{"formula": "GaWLi2", "sg": "#11", "xc": "ML-DFT-r2SCAN", "cohesive energy (E_coh) [eV per atom]": 3.45}